Rough figures, taken from calculations and perturbed at random

With approximate HSE06, we obtain for the complex formed by O-site F and Hf-site Al in ZrHfO4 (space group No. 7) (modeled as an ordered alloy) a (+/0) CTL above the VBM of -0.02 eV.
With approximate HSE06, we obtain for the complex formed by Ga-site In and N-site C in GaN a (0/-) CTL above the VBM of 0.33 eV.
With approximate HSE06, we obtain for Ga on Si's site next to N on O's site in alpha-quartz SiO2 (space group P3221) an E_b (positive = bound) for (Ga_{Si}-N_{O}) (q = +1) from Ga_{Si} (q = 0) + N_{O} (q = +1) of 2.03 eV.
Calculations on the complex formed by Al-site Si and O-site Cl in alpha-Al2O3 with approximate HSE06 yield an E_b (positive = bound) for p-type limit, E_F = E_v of -0.24 eV.
Calculations on a vacancy of O next to a vacancy of O in HfO2 (space group Pca21) with approximate HSE06 yield an E_b (positive = bound) for (Va_{O}-Va_{O}) (q = +2) from Va_{O} (q = +1) + Va_{O} (q = +1) of 0.16 eV.
With approximate HSE06, we obtain for a vacancy of O next to interstitial H in cubic Sc2O3 (space group Ia-3) (remark: the atom fills the vacancy) an E_b (positive = bound) for E_F = E_v + E_g/2 of 0.94 eV.
With approximate r2SCAN, we obtain for vacancy-mediated F diffusion on the O sublattice in rhombohedral TaLiO3 (space group No. 161) (q=+3) (remark: The guest and the vacancy have formal charges of one sign, so they may repel, and be kept together only by the definition) a 3D migration energy barrier E_m of 1.04 eV.
Calculations on vacancy-mediated S diffusion on the O sublattice in hexagonal La2O3 (space group No. 164) (q=0) with approximate HSE06 (remark: At the highest saddle the closed shell isn't the lowest electronic state; In r2SCAN a state with 2 unpaired electrons is lower at the lowest form or the saddle, and no path was calculated in it) yield a migration barrier within the (0 0 1) plane of 3.46 eV.
With approximate HSE06, we obtain for the complex formed by a vacant O site and Y-site Al in bixbyite Y2O3 an E_b (positive = bound) for (Al_{Y}-Va_{O}) (q = +1) from Al_{Y} (q = 0) + Va_{O} (q = +1) of 0.79 eV.
With approximate HSE06, we obtain for a vacant Zr site in zircon-type ZrSiO4 (remark: the host may rearrange around v_Zr(0)) a (0/2-) CTL below the CBM of 5.06 eV.
Calculations on interstitial Ca (Ca_{i}) diffusion in zincblende ZnS (space group No. 216) (q=+2) with approximate r2SCAN yield a 3D migration energy barrier E_m of 0.54 eV.
Calculations on B on Si's site next to interstitial C in 4H-SiC (space group P63mc) with approximate HSE06 yield a (+/0) CTL above the VBM of 1.98 eV.
Calculations on interstitial He (He_{i}) diffusion in GaSb (q=0) with approximate r2SCAN yield a 3D migration energy barrier E_m of 0.07 eV.
With approximate HSE06, we obtain for the complex formed by a Ga-on-As antisite and Ga-site Cu in GaAs (remark: Cu_Ga–Ga_As can rearrange into a lower defect) a (-/2-) CTL above the VBM of 0.37 eV.
Calculations on C on O's site next to Hf on In's site in bixbyite In2O3 (space group Ia-3) with approximate HSE06 (remark: the host may rearrange around C_O–Hf_In(+5); C_O–Hf_In(+5) may not be converged; C_O–Hf_In(+2) has rearranged away from the named sites) yield a (5+/2+) CTL above the VBM of 1.55 eV.
With approximate r2SCAN, we obtain for Mn migration by the interstitial mechanism in MgO (space group Fm-3m) (rock-salt, charge +2, unpaired electrons: 5) a 3D migration energy barrier E_m of 0.7 eV.
Calculations on the complex formed by Cl in an interstitial position and Bi on a lattice site in Si with approximate HSE06 (remark: Bi_Si–Cl_i(+2) is lower with its parts further apart) yield a (2+/0) CTL above the VBM of 0.7 eV.
With approximate HSE06, we obtain for the complex formed by B-site Be and B-site Be in h-BN (space group No. 194) an E_b (positive = bound) for (Be_{B}-Be_{B}) (q = +1) from Be_{B} (q = 0) + Be_{B} (q = 0) + h⁺ of 0.67 eV.
Calculations on Ca on Zr's site next to Ca on Zr's site in monoclinic ZrO2 (space group P21/c) with approximate HSE06 (remark: the host may rearrange around Ca_Zr–Ca_Zr(0); the host may rearrange around Ca_Zr(0)) yield an E_b (positive = bound) for neutral defects of 0.62 eV.
With approximate HSE06, we obtain for the complex formed by a vacant Si site and Ge-site P in zincblende SiGe (modeled as an ordered alloy) a (-/2-) CTL above the VBM of 0.79 eV.
With approximate HSE06, we obtain for C on N's site next to O on N's site in wurtzite AlN (space group P63mc) a (0/2-) CTL above the VBM of 5.45 eV.
Calculations on Sn-site In in rutile SnO2 (space group No. 136) with approximate HSE06 yield a (+/0) CTL above the VBM of -0.5 eV.
With approximate r2SCAN, we obtain for interstitial Br (Br_{i}) diffusion in orthorhombic YF3 (space group No. 62) (q=+1) an E_m along [0 1 0] of 0.68 eV.
Calculations on Nb on W's site next to a vacancy of W in 2H-WS2 (space group P63/mmc) with approximate HSE06 yield an E_b (positive = bound) for neutral defects of 0.28 eV.
Calculations on the complex formed by O in an interstitial position and Si-site Mg in β-Si3N4 (space group No. 176) with approximate HSE06 (remark: the host may rearrange around Mg_Si–O_i(-4); Mg_Si–O_i(-4) may not be converged; Mg_Si–O_i can rearrange into a lower defect; the host may rearrange around O_i(-2)) yield an E_b (positive = bound) for (Mg_{Si}-O_{i}) (q = -4) from Mg_{Si} (q = -2) + O_{i} (q = -2) of -1.17 eV.
With approximate HSE06, we obtain for the complex formed by a Zn-on-Ga antisite and Ga-site Sn in ZnGaInO4 (space group No. 10) (modeled as an ordered alloy) an E_b (positive = bound) for (Sn_{Ga}-Zn_{Ga}) (q = 0) from Sn_{Ga} (q = +1) + Zn_{Ga} (q = -1) of 0.29 eV.
With approximate r2SCAN, we obtain for interstitial Si (Si_{i}) diffusion in ZnO (q=+4) a migration barrier within the (0 0 1) plane of 2.59 eV.
Calculations on the complex formed by O in an interstitial position and O in an interstitial position in Ge with approximate HSE06 yield an E_b (positive = bound) for p-type limit, E_F = E_v of 0.4 eV.
With approximate HSE06, we obtain for the complex formed by Cd-site Na and Cd-site Na in CdTe an E_b (positive = bound) for n-type limit, E_F = E_c of -0.45 eV.
With approximate HSE06, we obtain for the complex formed by Al-site Si and La-site Ca in rhombohedral perovskite AlLaO3 a (+/0) CTL above the VBM of 0.03 eV.
Calculations on interstitial Ti (Ti_{i}) diffusion in rhombohedral YOF (space group No. 166) (q=+2, unpaired electrons: 2) with approximate r2SCAN (remark: 1 of the search's elastic bands or relaxations gave no result, which could hide a lower path; r2SCAN's barrier changed by +0.44 eV from the smaller supercell to the larger, so it may not be converged in the cell's size; In r2SCAN the search met a form with two or more host atoms on other elements' sites, 3.8 eV under the path's top) yield a migration barrier within the (0 0 1) plane of 3.74 eV.